Calculated results with some random noise added

bixbyite In2O3, zinc substituting for indium beside germanium at an indium site by approximate HSE06 => energy gain upon Ge_In(+1) + Zn_In(-1) → Ge_In–Zn_In(0) 0.36 eV
polar orthorhombic HfO2 (Pca21), Ta_Hf-Zr_Hf complex by approximate HSE06 (remark: some electrons of Ta_Hf–Zr_Hf(-4) may be the host's own; some electrons of Ta_Hf(-4) may be the host's own) => pair binding energy (Ta_Hf(-4) + Zr_Hf(0) → Ta_Hf–Zr_Hf(-4)) 0.24 eV